A fitted model's guesses (not simulated directly)

We ran ML-RPBE on the (100) surface of ClC (space group Cmcm) and found that its DFT-RPBE adsorption energy E_ads of H is 1.15 eV.

We ran ML-GGA-PBEsol on Cs₂F (space group No. 164) and found that its electrical resistivity at 300 K is 19.7 μΩ cm.

When amorphous Mg₄₅N₅₅ (at.%, mass density 2.981 g cm⁻³) is calculated with ML-r²SCAN+rVV10 (remark: a learned potential made the glass), the Young's modulus is 229 GPa.

We ran ML-HSE06 hybrid DFT on Ca₅MnO₄(OH)₇Br₂ (space group No. 156) and found that its estimated Eg is 3.15 eV.